Calculated results with some random noise added

| compound | space group | system | method | remark | result |
|---|---|---|---|---|---|
| monoclinic hafnium dioxide | - | pair made of a Nb atom occupying a Hf lattice site and an Y atom occupying a Hf lattice site (NbHf–YHf) | approximate HSE06 | - | association energy (Nb_{Hf}^0 + Y_{Hf}^- -> (Nb_{Hf}-Y_{Hf})^-, > 0 is attractive) 0.01 eV |
| HfZrO4 | Pc | Si on Hf's site next to a vacancy of O, an ordered alloy | approximate HSE06 | - | association energy (Si_{Hf}^- + V_{O}^0 -> (Si_{Hf}-V_{O})^-, > 0 is attractive) 1.08 eV |
| zinc-blende gallium(III) antimonide | - | pair made of antisite Ga on the Sb sublattice and the Sb vacancy (GaSb–VSb) | approximate HSE06 | Ga_Sb–v_Sb can rearrange into a lower defect; v_Sb can rearrange into a lower defect | association energy (Ga_{Sb}^2- + V_{Sb}^+ -> (Ga_{Sb}-V_{Sb})^-, > 0 is attractive) 0.61 eV |
| baddeleyite (zirconium oxide) | - | pair made of a C atom occupying an O lattice site and a Sr atom occupying a Zr lattice site (CO–SrZr) | approximate HSE06 | C_O–Sr_Zr(+4) is lower with its parts further apart; the host may rearrange around C_O–Sr_Zr(+4); C_O–Sr_Zr(+4) may not be converged; C_O(+6) may not be converged | association energy (C_{O}^6+ + Sr_{Zr}^2- -> (C_{O}-Sr_{Zr})^4+, > 0 is attractive) 2.88 eV |
| monoclinic gallia | - | pair made of a Sn atom occupying a Ga lattice site and a Ti atom occupying a Ga lattice site (SnGa–TiGa) | approximate HSE06 | - | association energy (neutral pair from neutral constituents, > 0 is attractive) -0.16 eV |
| α-quartz silicon dioxide | - | pair made of an As atom occupying a Si lattice site and a Sn atom occupying a Si lattice site (AsSi–SnSi) | approximate HSE06 | - | association energy (As_{Si}^+ + Sn_{Si}^0 -> (As_{Si}-Sn_{Si})^+, > 0 is attractive) 0.41 eV |
| A-lanthanum(III) oxide | - | pair made of a Hf atom occupying a La lattice site and a Si atom occupying a La lattice site (HfLa–SiLa) | approximate HSE06 | the host may rearrange around Hf_La–Si_La(+5) | association energy (Fermi level at the host's own trapped hole's level, > 0 is attractive) 0.94 eV |
| InGaZnO4 | P2/m | vacancy of Zn next to interstitial H, an ordered alloy | approximate HSE06 | the host may rearrange around v_Zn–H_i(+2); a lower state of v_Zn–H_i(+2) may be missing; the host may rearrange around v_Zn(+1); a lower state of v_Zn(+1) may be missing | association energy (V_{Zn}^+ + H_{i}^+ -> (V_{Zn}-H_{i})^2+, > 0 is attractive) 0.85 eV |
| hexagonal gallium(III) nitride | - | pair made of a C atom occupying a N lattice site and a Fe atom occupying a Ga lattice site (CN–FeGa) | approximate HSE06 | - | association energy (C_{N}^- + Fe_{Ga}^0 -> (C_{N}-Fe_{Ga})^-, > 0 is attractive) 0.36 eV |
| diamond cubic elemental silicon | #227 | pair made of a substitutional Zn impurity and interstitial Si (Zn_{Si}–Si_{i}) | approximate HSE06 | Zn_Si–Si_i(0) has rearranged away from the named sites | association energy (Zn_{Si}^2- + Si_{i}^2+ -> (Zn_{Si}-Si_{i})^0, > 0 is attractive) 3.4 eV |
| theta-aluminium oxide | #12 | pair made of a Hf atom occupying an Al lattice site and a Hf atom occupying an Al lattice site (HfAl–HfAl) | approximate HSE06 | - | association energy (Fermi energy at the valence band edge, > 0 is attractive) -0.33 eV |
| BN | F-43m | O on N's site next to S on N's site | approximate HSE06 | - | association energy (neutral pair from neutral constituents, > 0 is attractive) 1.76 eV |
| wurtzite AlN | P63mc | O on N's site next to Ti on Al's site | approximate HSE06 | - | association energy (Fermi energy at the valence band edge, > 0 is attractive) -0.99 eV |
| rhombohedral lanthanum aluminum oxide | #167 | pair made of a Ca atom occupying a La lattice site and a Hf atom occupying an Al lattice site (CaLa–HfAl) | approximate HSE06 | - | association energy (Fermi energy at the valence band edge, > 0 is attractive) 0.55 eV |
| bixbyite indium sesquioxide | - | pair made of an Al atom occupying an In lattice site and a Ge atom occupying an In lattice site (AlIn–GeIn) | approximate HSE06 | - | association energy (Fermi energy at mid-gap, > 0 is attractive) -0.06 eV |